Machine-learning estimates, not calculations

rhombohedral Sr2NI(0001)/orthorhombic CsO(011) was studied in ML-estimated r2SCAN+rVV10, where its interfacial work of separation equals 0.22 J/m^2. Within ML-estimated r2SCAN+rVV10, In(101)/B-terminated ScB2(11−21) (remark: this method has passed no lab check, and failed one on pairs that react) is found to have an interfacial work of separation of 1.89 J/m^2.